Machine-learning estimates, not calculations

θ-Al2O3, Be on Al's site next to Si on Al's site by ML-predicted HSE06 (remark: shallow levels aren't counted) → ε(+1/0) above the valence band maximum 0.54 eV
monoclinic HfO2 in P21/c, one Li atom in an interstitial position and one W atom in place of a host Hf atom side by side by ML-HSE06 (remark: shallow levels aren't counted) → thermodynamic 0/-2 level above the valence band 5.14 eV
Si2N2O in Cmc21, Cu interstitial beside a Cl atom occupying an O site by estimated HSE06 → binding energy for Cl_O(+1) + Cu_i(+1) → Cl_O–Cu_i(+2) -0.51 eV
quartz-type GeO2, S at a site normally held by O in the first coordination shell of an interstitial H atom by ML-predicted HSE06 (remark: shallow levels aren't counted) → +1/-1 transition level relative to the CBM (downward) 0.87 eV